Task: estimate the ML model of the study of adsorption in HSE06 (starting from r2SCAN's structures) result for BaCuSr2 (130) (space group Cmcm).
Answer: HSE06 adsorption energy of S -3.10 eV

Task: estimate the ML-r2SCAN+rVV10 result for CsO4RbSc2 (space group P4mm).
Answer: shear modulus G 27.2 GPa

Q: What does ML-r2SCAN+U give for O40P7Pb5W4 (space group P1)?
A: The predicted E_gap is 0.50 eV.

Task: estimate the ML-r2SCAN+rVV10 result for SSe10SnSr12 (space group P-1) (remark: without LO-TO splitting).
Answer: maximum zone-center phonon frequency (no LO-TO splitting) 194 cm^-1